# Machine-learning estimates for real and hypothetical materials

| Compound | Space group | System | Theory | Result |
|---|---|---|---|---|
| Sr3YNbO6 | R-3c | - | ML-r²SCAN | phonon contribution to the Helmholtz free energy (T = 200 K) 36.8 meV atom⁻¹ |
| (100)-oriented Ba6Be2S9Zn surface | Pma2, no. 28 | from the bulk band edges | ML-HSE06 | electron affinity 1.81 eV |